Rough figures, taken from calculations and perturbed at random

4H-SiC (P6_3mc), diffusion of Si-site Sn via Si vacancies, net charge 0, unpaired electrons: 2 | approximate DFT (r2SCAN) | E_mig within the (0 0 1) plane 5.53 eV